Ag6Sn6Hg3Te7Se9 (Cmc2_1); ML-r2SCAN+rVV10; plasma energy: 0.99 eV
YPd4Ga8 (I4/mmm); ML-r2SCAN, from the Fermi surface; ⟨ω_p⟩: 4.66 eV